Estimates for ideal, clean interfaces

According to ML-estimated r²SCAN+rVV10, orthorhombic SiSe2(010) on top of cubic ThO2(110) has a work of separation of 0.43 J/m².
At the ML-estimated r²SCAN+rVV10 level, Im-3m W(110) on R-3m Sr2NI(10-14) (remark: this method failed a lab check: work of separation) shows a work of separation of 1.15 J/m².
At the ML-estimated r²SCAN+rVV10 level, trigonal Co2AlSi2(0001) on top of rhombohedral RbLuS2(0001) (remark: this method failed a lab check: work of separation) shows a work of separation of 0.49 J/m².
At the ML-estimated r²SCAN+rVV10 level, tetragonal In(110) on top of orthorhombic CoB(001) shows a work of separation of 2.64 J/m².
At the ML-estimated r²SCAN+rVV10 level, orthorhombic SrRuO3(100) on top of hexagonal Tc(0001) shows a work of separation of 2.68 J/m².
At the ML-estimated r²SCAN+rVV10 level, Fm-3m Co2MnSi(211) on Cmcm CaAg(111) shows a work of separation of 2.52 J/m².
At the ML-estimated r²SCAN+rVV10 level, rhombohedral Sb(0001) on top of cubic Cs2SnCl6(100) (remark: this method failed a lab check: work of separation) shows a work of separation of 0.17 J/m².
According to ML-estimated r²SCAN+rVV10, P42/mnm Ti2N(110) on P63/mmc Ru2B3(10-12) has a work of separation of 5.46 J/m².
At the ML-estimated r²SCAN+rVV10 level, rhombohedral Ni3C(10-14) on top of cubic YNiBi(110) (remark: this method failed a lab check: work of separation) shows a work of separation of 2.93 J/m².
According to ML-estimated r²SCAN+rVV10, Fm-3m SrF2(110) on Pnnm InS(100) has a work of separation of 0.47 J/m².
At the ML-estimated r²SCAN+rVV10 level, tetragonal TiAl3(101) on top of orthorhombic Cu3AsS4(010) (remark: this method failed a lab check: work of separation) shows a work of separation of 2.71 J/m².
At the ML-estimated r²SCAN+rVV10 level, monoclinic Ca3V2O8(201) on top of rhombohedral Ga2O3(01-12) shows a work of separation of 1.19 J/m².
According to ML-estimated r²SCAN+rVV10, hexagonal PdTe(0001) on top of cubic Bi2Ru2O7(110) has a work of separation of 1.59 J/m².
At the ML-estimated r²SCAN+rVV10 level, Im-3m Li(100) on Fm-3m BaO(100) (remark: this method failed a lab check: work of separation) shows a work of separation of 0.86 J/m².
According to ML-estimated r²SCAN+rVV10, hexagonal Ru(10-10) on top of orthorhombic YSi(010) has a work of separation of 4.17 J/m².
At the ML-estimated r²SCAN+rVV10 level, Pm-3m NbRh3(100) on P6/mmm HfB2(0001) shows a work of separation of 6.33 J/m².
At the ML-estimated r²SCAN+rVV10 level, tetragonal KN3(100) on top of trigonal CaO2H2(0001) shows a work of separation of 0.35 J/m².
At the ML-estimated r²SCAN+rVV10 level, the Ce(001)–TaN(10−10) (tungsten carbide structure) interface (remark: this method has passed no lab check, and failed one on pairs that react) shows a work of separation of 2.99 J/m².
At the ML-estimated r²SCAN+rVV10 level, tetragonal OsAl2(110) on top of rhombohedral Ba2BiSbO6(01-12) shows a work of separation of 1.12 J/m².
According to ML-estimated r²SCAN+rVV10, cubic NbN(100) on top of orthorhombic ZrSi2(010) has a work of separation of 2.52 J/m².
According to ML-estimated r²SCAN+rVV10, orthorhombic Pd3B(110) on top of orthorhombic TiSi(210) has a work of separation of 3.42 J/m².
According to ML-estimated r²SCAN+rVV10, Fd-3m HfW2(111) on P-62m TaN(11-20) has a work of separation of 4.58 J/m².
According to ML-estimated r²SCAN+rVV10, cubic VH2(110) on top of cubic ZrN(100) has a work of separation of 2.32 J/m².
At the ML-estimated r²SCAN+rVV10 level, Pm-3m Sc3InN(110) on Pnma GdGaO3(100) (remark: this method failed a lab check: work of separation) shows a work of separation of 2.01 J/m².